Estimates for ideal, clean interfaces

According to ML-r2SCAN+rVV10, tetragonal FeF2(001) covered by orthorhombic SrSi6N8(100) has a work of separation of 2.5 J/m².

At the ML-r2SCAN+rVV10 level, cubic ThRh3(110) covered by tetragonal Sn(100) shows a work of separation of 3.7 J/m².